{"compound": "Pnma La2TiO5(001) on P-3m1 Nd2O3(0001)", "method": "ML-r2SCAN+rVV10", "remark": "this method failed a lab check", "ideal work of separation [J/m²]": 1.7}
{"compound": "Ta (110) (Im-3m)/CaSc2O4 (100) (Pnma) junction", "method": "ML-r2SCAN+rVV10", "remark": "this method failed a lab check", "ideal work of separation [J/m²]": 1.4}
{"compound": "AgInSe2 (101) (I-42d)/GaN (110) (F-43m) junction", "method": "ML-r2SCAN+rVV10", "remark": "this method failed a lab check", "ideal work of separation [J/m²]": 0.9}
{"compound": "ThO2 (110) (Fm-3m)/PbCl2 (001) (Pnma) junction", "method": "ML-r2SCAN+rVV10", "remark": "this method failed a lab check", "ideal work of separation [J/m²]": 0.8}
{"compound": "AlSb (110) (F-43m)/SiC2N4 (110) (Pn-3m) junction", "method": "ML-r2SCAN+rVV10", "remark": "this method failed a lab check", "ideal work of separation [J/m²]": 0.5}
{"compound": "BaCu2S2 (001) (Pnma)/ZnTe (100) (F-43m) junction", "method": "ML-r2SCAN+rVV10", "remark": "this method failed a lab check", "ideal work of separation [J/m²]": 1.0}
{"compound": "ZrO2 (110) (Fm-3m)/ZrO2 (101) (P4_2/nmc) junction", "method": "ML-r2SCAN+rVV10", "remark": "this method failed a lab check", "ideal work of separation [J/m²]": 2.7}
{"compound": "Al (111) (Fm-3m)/InN (0001)A (P6_3mc) junction", "method": "ML-r2SCAN+rVV10", "remark": "this method failed a lab check", "ideal work of separation [J/m²]": 2.8}
{"compound": "CsICl2 (01-12) (R-3m)/MoS2 (0001) (P6_3/mmc) junction", "method": "ML-r2SCAN+rVV10", "remark": "this method failed a lab check", "ideal work of separation [J/m²]": 0.2}
{"compound": "VN (100) (Fm-3m)/AgAlSe2 (101) (I-42d) junction", "method": "ML-r2SCAN+rVV10", "remark": "this method failed a lab check", "ideal work of separation [J/m²]": 0.8}
{"compound": "Pm-3m ScPd3(110) on Fm-3m VN(100)", "method": "ML-r2SCAN+rVV10", "remark": "this method failed a lab check", "ideal work of separation [J/m²]": 2.3}
{"compound": "WC (11-20) (P-6m2)/TaSb2 (001) (C2/m) junction", "method": "ML-r2SCAN+rVV10", "remark": "this method failed a lab check", "ideal work of separation [J/m²]": 3.8}
{"compound": "Zr3O (11-23) (R-3c)/InSe (0001) (P6_3/mmc) junction", "method": "ML-r2SCAN+rVV10", "remark": "this method failed a lab check", "ideal work of separation [J/m²]": 2.1}
{"compound": "In (101) (I4/mmm)/WC (10-10) (P-6m2) junction", "method": "ML-r2SCAN+rVV10", "remark": "this method failed a lab check", "ideal work of separation [J/m²]": 2.1}
{"compound": "NiO (100) (Fm-3m)/TaN (100) (Fm-3m) junction", "method": "ML-r2SCAN+rVV10", "remark": "this method failed a lab check", "ideal work of separation [J/m²]": 2.7}
{"compound": "Hf (10-11) (P6_3/mmc)/Sb2Se3 (010) (P2_1/c) junction, fit 2", "method": "ML-r2SCAN+rVV10", "remark": "this method failed a lab check", "ideal work of separation [J/m²]": 2.9}
{"compound": "WN (10-10) (P-6m2)/SrSn (010) (Cmcm) junction", "method": "ML-r2SCAN+rVV10", "remark": "this method failed a lab check", "ideal work of separation [J/m²]": 1.2}
{"compound": "BaNiO3 (10-10) (P6_3/mmc)/As2Te3 (001) (C2/m) junction", "method": "ML-r2SCAN+rVV10", "remark": "this method failed a lab check", "ideal work of separation [J/m²]": 0.4}
{"compound": "SrZrN2 (10-14) (R-3m)/Y2Ti2O7 (110) (Fd-3m) junction", "method": "ML-r2SCAN+rVV10", "remark": "this method failed a lab check", "ideal work of separation [J/m²]": 1.4}
{"compound": "Ba3TiS5 (001) (I4/mcm)/Rb2S (110) (Fm-3m) junction, fit 3", "method": "ML-r2SCAN+rVV10", "remark": "this method failed a lab check", "ideal work of separation [J/m²]": 0.6}
{"compound": "TaAs (001) (I4_1md)/CuGaO2 (01-12) (R-3m) junction", "method": "ML-r2SCAN+rVV10", "remark": "this method failed a lab check", "ideal work of separation [J/m²]": 2.9}
{"compound": "NaBr (110) (Fm-3m)/Al2O3 (0001) (R-3c) junction, fit 2", "method": "ML-r2SCAN+rVV10", "remark": "this method failed a lab check", "ideal work of separation [J/m²]": 1.0}
{"compound": "RbLuS2 (10-14) (R-3m)/SiO2 (10-10) (P3_221) junction", "method": "ML-r2SCAN+rVV10", "remark": "this method failed a lab check", "ideal work of separation [J/m²]": 1.3}
{"compound": "NbPd3 (112) (I4/mmm)/AgGaSe2 (101) (I-42d) junction", "method": "ML-r2SCAN+rVV10", "remark": "this method failed a lab check", "ideal work of separation [J/m²]": 1.8}
{"compound": "I-43d Y2C3(100) on Fd-3m ZnRh2O4(111)", "method": "ML-r2SCAN+rVV10", "remark": "this method failed a lab check", "ideal work of separation [J/m²]": 3.9}
{"compound": "P63/mmc Hf3Al3C5(0001) on P21/m HfTe3(001)", "method": "ML-r2SCAN+rVV10", "remark": "this method failed a lab check", "ideal work of separation [J/m²]": 1.6}
{"compound": "Pt3Si (110) (C2/m)/AlGaAs2 (100) (P-4m2) [zincblende (110)] junction", "method": "ML-r2SCAN+rVV10", "remark": "this method failed a lab check", "ideal work of separation [J/m²]": 2.2}
{"compound": "SrGd2O4 (001) (Pnma)/MgO (100) (Fm-3m) junction", "method": "ML-r2SCAN+rVV10", "remark": "this method failed a lab check", "ideal work of separation [J/m²]": 0.9}
{"compound": "KH (100) (Fm-3m)/SrSb2O6 (10-11) (P-31m) junction", "method": "ML-r2SCAN+rVV10", "remark": "this method failed a lab check", "ideal work of separation [J/m²]": 0.9}
{"compound": "RhTe (10-10) (P6_3/mmc)/Si (110) (Fd-3m) junction", "method": "ML-r2SCAN+rVV10", "remark": "this method failed a lab check", "ideal work of separation [J/m²]": 2.0}
{"compound": "P42/mnm GeO2(100) on R-3m RbLuO2(10-11), fit 2", "method": "ML-r2SCAN+rVV10", "remark": "this method failed a lab check", "ideal work of separation [J/m²]": 0.7}
{"compound": "Zr2Ni (110) (I4/mcm)/Al4C3 (0001) (R-3m) junction", "method": "ML-r2SCAN+rVV10", "remark": "this method failed a lab check", "ideal work of separation [J/m²]": 2.3}